Estimates, from a fitted model

ML-estimated band gap [electron volts]:
ZrCa4N4 2.1
PdCoBa4Br4O16 2.3
Mg0.93Zn1.7187Mn0.3033V0.048O3 3.5
V0.8Cr0.2O 0.30
Cd2.55Hg0.45AgPS6 2.4
Sr2SiS4 3.9
Rb3Ta2SiS11 2.3
Li2BaSiS4 4.2
Ga1.99Cu0.02Se2.98 2.1
Sr0.4Ca0.6PrO5N 3.9
Cu0.42Bi2Se2.1O0.9 0.56
Cu2Zn2Mn4SrAs6 0.78
ordered ZnSb0.5As1.5 0.75
Mg(GaO3)2 4.9
Mn0.04Zn0.96S 3.6
LiC3SBr3 2.8
NbRb3S4 3.2
hexagonal Fe3AsS4Br [P6_3mc, No. 186] 1.6
Ba1.01AgSb0.95Sn0.05 0.76
In0.03Al0.97As0.7P0.3 2.2
CsCa0.98Tm0.02Cl0.44Br2.56 6.7
OS 3.5
CdGdCsS3 3.5
Tl3NbO4 3.0
SnGa6S10 3.1
Zr0.5SnPd0.5Se3 0.71
AgHgAs0.92Bi0.08S3 1.9
CsPbI2.53Br0.47 1.9
SnAg2CdS4 1.8
Ce0.4La0.6FePO 0.29
Cd8EuTb3B4O20 3.1
Y2Ni0.85Co0.15MnSe6 0.70